None of the values below was calculated or measured; each is a machine-learned estimate of what the named method would yield. Some random noise has been added.

The table lists the estimated HSE06 hybrid DFT complex binding energy (positive = bound) for neutral pair from neutral constituents for the (V$_\text{Ga}$ + F$_\text{As}$) complex in CuAu-I ordered InGaAs$_2$ (P$\bar{4}$m2, chemically ordered alloy) as about 2.5 eV.
Estimated HSE06 hybrid DFT puts the binding energy (drop in energy from two distant neutral defects to one neutral pair) for nitrogen on the S sublattice in the first coordination shell of an extra aluminum atom on the monolayer in WS2 monolayer at 3.2 eV.
Next is Fe2P-structured Pd2Si(11-21) coated with Sb(0001), with 11.3 boron atoms per square nanometre at the boundary (remark: this method has passed no lab check, and failed one on pairs that react), where estimated r2SCAN+rVV10 puts the relaxed interfacial work of separation at 0.7 J m⁻².
[estimated HSE06 hybrid DFT] The binding energy (positive if they attract) (between neutral defects) for a defect pair of a tellurium-for-oxygen substitution and a zinc-for-hafnium substitution in HfZrO4 (hafnium zirconate) (#7, modeled as an ordered alloy) is 4.26 eV.
The estimated r2SCAN meta-GGA result for the work of separation (relaxed, with the impurity staying on whichever surface gives the lower energy) of an overlayer of Pt(111) on fluorite-structured SrF2(110) with chromium at a dose of 1.1e15 cm^-2 at the buried interface (remark: not checked against measurements) is about 1.1 J m⁻².
In estimated r2SCAN+rVV10, the work of separation (relaxed separated slabs minus the joined interface, per unit area, with the impurity on its preferred side) associated with the Pb(001)/β-YF3-structured YF3(001) stack with zirconium at 2.3 atoms per nm² between the layers (remark: this method failed a lab check: a work of adhesion's change between two substrates) is about 0.8 J m⁻².
Result for manganese at an interstitial site at the buried interface of WGe2-covered Si(110) (remark: an idealized interface), estimated r2SCAN meta-GGA level, interface segregation energy (lowest-energy interface site minus semiconductor bulk site): -1.3 eV.
System: diamond-cubic Ge (Fd-3m) containing an interstitial chromium atom attached to a single S3V defect (remark: all defects neutral); functional: estimated HSE06 hybrid DFT; stepwise interstitial binding energy: about 2.19 eV.
According to estimated r2SCAN meta-GGA, the bulk-to-interface transfer energy (dopant energy at the best interface site minus that in the semiconductor) for one nitrogen atom in place of a host Si atom at the interface that Si(100) forms with a-La0.8Si0.2O1.6 (remark: an idealized interface; a learned potential made the glass) equals about -1.3 eV.
Method: estimated HSE06 hybrid DFT; property: binding energy (positive = bound) for neutral defects; structure: a nitrogen interstitial complexed with a zinc interstitial in β-Si3N4; value: 3.7 eV.
This section concerns the Zn$_{\mathrm{i}}$–Ti$_{\mathrm{i}}$ center in diamond-cubic germanium, whose binding energy E$_{b}$ (energy released on pairing) for neutral defects in estimated HSE06 hybrid DFT is about 1.2 eV.
In the case of the a-AlO1.29N0.14/Si(100) heterointerface hosting substitutional zinc (remark: an idealized interface; a learned potential made the glass), the minimum segregation energy (interface minus semiconductor interior, at the most favourable site) from estimated r2SCAN meta-GGA is -0.5 eV.
If you need the energy of segregation (dopant at the optimal interface site minus dopant in the semiconductor) for the TaSi2 (CrSi2 type)/Ge(110) interface with the titanium interstitial (remark: an idealized interface), estimated r2SCAN meta-GGA gives -3.03 eV.
The dopant segregation energy (best interface site relative to the semiconductor interior, negative if the interface is preferred) for an extra lithium atom between lattice sites at the junction of LaGe (relaxed from COD 7222537) and Si(111) (remark: an idealized interface), according to estimated r2SCAN meta-GGA, is about -0.17 eV.
Using estimated r2SCAN meta-GGA, we find that the energy of segregation (dopant at the optimal interface site minus dopant in the semiconductor) for the Hf5Ge3 (Mn5Si3 type)/Si(111) heterointerface hosting the O_i defect (remark: an idealized interface) is -1.7 eV.
Estimated r2SCAN meta-GGA impurity-modified work of separation for an interface holding 1.0e15 atoms/cm² of fluorine between Ta(110) and ZrO2(101) (tetragonal zirconia type) (remark: not checked against measurements): 0.92 J m⁻².
Our estimated r2SCAN+rVV10 estimate of the relaxed adhesion energy (work per area to split the interface, minimized over which surface keeps the impurity) for rock salt-structured HfC(001) coated with Y(0001), with an amount of silicon equivalent to 2/3 ML at the boundary (remark: this method has passed no lab check, and failed one on pairs that react) is about 1.8 J m⁻².
The estimated r2SCAN meta-GGA value of the bulk-to-interface transfer energy (dopant energy at the best interface site minus that in the semiconductor) for an extra scandium atom between lattice sites at the plane of contact between NiSi (MnP type) and Ge(110) (remark: an idealized interface) is -2.78 eV.
